compound	symmetry	functional	remark	result
As6Sb5Cu2(0001) surface	R-3m, no. 166	ML-r2SCAN	-	surface formation energy 0.18 J/m^2
glassy yttrium tantalum aluminum oxynitride (Y0.73Ta0.22Al0.05O1.316N0.269)	-	ML-r2SCAN	a learned potential made the glass	formation energy -3.07 eV/atom
ScHCl in bilayer form	-	ML-r2SCAN+rVV10	this method failed a lab check	W_sep 0.232 J/m^2
nickel antimonide/alumina	-	ML-r2SCAN	a learned potential made the glass; this method failed a lab check	eWF 4.77 eV